# ML estimates for real and hypothetical materials (not simulated directly)

the ZnO(000-1)/Ta2Ni interface was studied in ML-DFT-r2SCAN, where its areal energy density of the interface equals -1.81 J/m².
the F-terminated diamond(111)/ScGe interface was studied in ML-DFT-r2SCAN, where its areal energy density of the interface equals -5.49 J/m².
Within ML-DFT-r2SCAN, the ZnO(0001)/Sc interface is found to have an areal energy density of the interface of -7.10 J/m².
Within ML-DFT-r2SCAN, the 3C-SiC(001)/MgCu2 interface is found to have an areal energy density of the interface of 1.82 J/m².
Within ML-DFT-r2SCAN, Tm on ZnTe(001) is found to have an areal energy density of the interface of -1.79 J/m².
Os on H-terminated diamond(001) was studied in ML-DFT-r2SCAN, where its areal energy density of the interface equals 3.80 J/m².
YZn3 on AlN(0001) was studied in ML-DFT-r2SCAN, where its areal energy density of the interface equals 1.54 J/m².
Within ML-DFT-r2SCAN, the α-Ga2O3(11-20)/PtAl2 interface is found to have an areal energy density of the interface of -3.09 J/m².
Ta2Co on InAlP2(110) was studied in ML-DFT-r2SCAN, where its areal energy density of the interface equals 0.64 J/m².
the diamond(111)/OsB2 interface was studied in ML-DFT-r2SCAN, where its areal energy density of the interface equals 3.63 J/m².
Within ML-DFT-r2SCAN, the AlAs(110)/Nb4N5 interface is found to have an areal energy density of the interface of 1.53 J/m².
the diamond(001)/ZrGa interface was studied in ML-DFT-r2SCAN, where its areal energy density of the interface equals 3.57 J/m².
Within ML-DFT-r2SCAN, the AlGaN2(0001)/ScNi interface is found to have an areal energy density of the interface of -0.57 J/m².
the CdZnTe2(001)/Ti3Cu4 interface was studied in ML-DFT-r2SCAN, where its areal energy density of the interface equals 0.19 J/m².
Within ML-DFT-r2SCAN, HfRh on AlGaAs2(110) is found to have an areal energy density of the interface of 0.44 J/m².
Y on GaN(10-10) was studied in ML-DFT-r2SCAN, where its areal energy density of the interface equals -2.75 J/m².
the β-Ga2O3(100)/Ag interface was studied in ML-DFT-r2SCAN, where its areal energy density of the interface equals 1.38 J/m².
Within ML-DFT-r2SCAN, the GaP(001)/Pd interface is found to have an areal energy density of the interface of -1.42 J/m².
Within ML-DFT-r2SCAN, the GaN(0001)/CrSi interface is found to have an areal energy density of the interface of 1.95 J/m².
Within ML-DFT-r2SCAN, the c-BN(110)/Ag3In interface is found to have an areal energy density of the interface of 3.55 J/m².
the Si(001)/Ti2N interface was studied in ML-DFT-r2SCAN, where its areal energy density of the interface equals 1.28 J/m².
the AlGaN2(0001)/TiIr interface was studied in ML-DFT-r2SCAN, where its areal energy density of the interface equals 0.27 J/m².
the GaN(000-1)/Nb3Rh interface was studied in ML-DFT-r2SCAN, where its areal energy density of the interface equals 0.77 J/m².
Within ML-DFT-r2SCAN, MoN on β-Ga2O3(001) is found to have an areal energy density of the interface of -2.15 J/m².
Within ML-DFT-r2SCAN, ZrZn on 6H-SiC(0001) is found to have an areal energy density of the interface of 1.62 J/m².
Within ML-DFT-r2SCAN, the AlGaN2(10-10)/Co interface is found to have an areal energy density of the interface of 3.07 J/m².
ErSi on Ge(111) was studied in ML-DFT-r2SCAN, where its areal energy density of the interface equals 0.16 J/m².
MoN on GaP(110) was studied in ML-DFT-r2SCAN, where its areal energy density of the interface equals -1.97 J/m².
the β-Ga2O3(100)/LaSe interface was studied in ML-DFT-r2SCAN, where its areal energy density of the interface equals -2.21 J/m².
the ZnSe(001)/LuSi interface was studied in ML-DFT-r2SCAN, where its areal energy density of the interface equals -0.82 J/m².
Within ML-DFT-r2SCAN, the ZnTe(001)/Ru interface is found to have an areal energy density of the interface of 1.72 J/m².
ScRh on ZnTe(001) was studied in ML-DFT-r2SCAN, where its areal energy density of the interface equals 0.50 J/m².